Approximate values: calculated results with some random noise added.

The value we adopt for the approximate DFT-r2SCAN segregation energy (from the interior of Si0.25Ge0.75) of P in place of Ge or Si at the interface of Ge on Si0.25Ge0.75(001) (1.59×10¹⁴ per cm²) (remark: the alloy is an ordered stand-in) is 0.01 eV.
For the Sc-on-Ga substitutional defect at the interface of InAs on (001)-oriented GaSb (1.33×10¹⁴ per cm²), we find the approximate DFT-r2SCAN segregation energy (from the interior of GaSb) to be -0.1 eV.
Within approximate DFT-r2SCAN, the segregation energy (from the interior of Si) for an interfacial Al_Ge or Al_Si defect in the Si₀.₅Ge₀.₅/Si(111) heterostructure (0.65×10¹⁴ per cm²) (remark: the alloy is an ordered stand-in) comes to about -0.26 eV.
[approximate DFT-r2SCAN] The segregation energy (from the interior of GaAs) for Cu as an interstitial at the interface of In0.25Ga0.75As on GaAs(001) (0.78×10¹⁴ per cm²) is -0.12 eV.
The segregation energy (from the interior of In0.5Ga0.5P) for an interfacial Sc impurity occupying the Al, Ga or In site in the In₀.₅Al₀.₅P-on-In₀.₅Ga₀.₅P(001) heterostructure (1.55×10¹⁴ per cm²), according to approximate DFT-r2SCAN, is -0.01 eV.
As for P_Ge or P_Si at the Ge/Si(111) interface (1.95×10¹⁴ per cm²), the segregation energy (from the interior of Si) with approximate DFT-r2SCAN comes out at about -0.04 eV.
Next is the chlorine interstitial at the interface between In₀.₂₅Ga₀.₇₅N and the GaN(0001) substrate (2.85×10¹⁴ per cm²), where approximate DFT-HSE06 puts the segregation energy (from the interior of In0.25Ga0.75N) at about -0.32 eV.
Result for Pb in place of Ge or Si at the interface of Ge on Si(110) (1.59×10¹⁴ per cm²), approximate DFT-HSE06 level, segregation energy (from the interior of Si): about -0.05 eV.
At the approximate DFT-r2SCAN level, the segregation energy (from the interior of Al0.5Ga0.5As) for the fluorine interstitial at the interface between Al₀.₅Ga₀.₅As and the GaAs(001) substrate (1.56×10¹⁴ per cm²) is -0.04 eV.
If you need the segregation energy (from the interior of GaN) for Be_Ga or Be_In at the In₀.₂₅Ga₀.₇₅N/GaN(0001) interface (0.95×10¹⁴ per cm²), approximate DFT-r2SCAN gives about -0.2 eV.
